Estimated by a model fitted to DFT

Crystal	Theory	Remark	Work of separation [J/m²]
I4/mmm Ca$_4$P$_2$O(001) on Fm$\bar{3}$m SnF$_3$(100)	ML-predicted r²SCAN+rVV10	-	1.32
I4/m barium calcium tungstate (110) on P$\bar{1}$ Nb$_2$Se$_9$(001)	ML-predicted r²SCAN+rVV10	-	0.59
film of copper(111) on 4H-structured silicon carbide (10$\bar{1}$0)	ML-predicted r²SCAN+rVV10	this method failed its lab check	2.86
P4$_2$/mnm ruthenium dioxide (100) on P4/mmm BaNb$_4$O$_6$(001)	ML-predicted r²SCAN+rVV10	-	2.12
P6$_3$/mmc Nb$_4$AlC$_3$(0001) on Cmcm zirconium disilicide (010)	ML-predicted r²SCAN+rVV10	-	5.13
Fm-3m Co2MnAl(100) on Pm-3m Sr3SnO(100)	ML-predicted r²SCAN+rVV10	-	1.99
R$\bar{3}$m PdCoO$_2$(01$\bar{1}$5) on P6$_3$mc cadmium sulfide (0001)A	ML-predicted r²SCAN+rVV10	this method failed a lab check: work of separation	1.65
Pm$\bar{3}$n niobium-germanium(100) on I4/mmm indium(110)	ML-predicted r²SCAN+rVV10	-	2.71
P6/mmm yttrium disilicide (11$\bar{2}$0) on I4$_1$md tantalum arsenide (103)	ML-predicted r²SCAN+rVV10	-	1.58
Pm$\bar{3}$m LaMg(110) on R$\bar{3}$m RbTmS$_2$(0001)	ML-predicted r²SCAN+rVV10	this method failed a lab check: work of separation	0.19
I4/mmm Hf$_3$Te$_2$(001) on I4/mcm Ta$_2$Ni(110)	ML-predicted r²SCAN+rVV10	-	1.89
P2$_1$/m Ta$_2$Se$_3$(10$\bar{1}$) on P4$_2$/mnm RuIn$_3$(001)	ML-predicted r²SCAN+rVV10	this method failed a lab check: work of separation	0.8
film of ruthenium(0001) on strontium stannate (001)	ML-predicted r²SCAN+rVV10	this method failed a lab check: a work of adhesion's change between two substrates	2.18
film of cobalt(0001) on tantalum disilicide (0001)	ML-predicted r²SCAN+rVV10	this method has passed no lab check, and failed one on pairs that react	4.45
P6/mmm SrAg$_5$(0001) on R$\bar{3}$c indium fluoride (11$\bar{2}$0)	ML-predicted r²SCAN+rVV10	this method failed a lab check: work of separation	1.85
Fm-3m Ag(100) on P63/mmc C(0001)	ML-predicted r²SCAN+rVV10	-	0.46
I-42m Cu2ZnSiTe4(110) on I-42m Cu2CdGeTe4(110)	ML-predicted r²SCAN+rVV10	-	1.22
Pmmn Cu$_3$Al(100) on P2$_1$/m zirconium trisulfide (001)	ML-predicted r²SCAN+rVV10	this method failed a lab check: work of separation	0.83
C2/m gallium telluride (20$\bar{1}$) on Fm$\bar{3}$m radium fluoride (111)	ML-predicted r²SCAN+rVV10	-	0.46
Cmcm hafnium disilicide (001) on I4/mmm titanium trialuminide (001)	ML-predicted r²SCAN+rVV10	-	3.22
Fd$\bar{3}$m YRh$_2$(111) on F$\bar{4}$3m boron nitride (111)A	ML-predicted r²SCAN+rVV10	this method failed a lab check: work of separation	3.45
Pbca HfO2(010) on R-3 ZnPtF6(01-12)	ML-predicted r²SCAN+rVV10	-	1.6
P63/mmc ZrNi3(10-10) on R-3m Sb2Te2Se(0001)	ML-predicted r²SCAN+rVV10	this method failed a lab check: work of separation	1.88
P6$_3$/mmc sodium arsenide (0001) on F$\bar{4}$3m gallium nitride (110)	ML-predicted r²SCAN+rVV10	-	1.21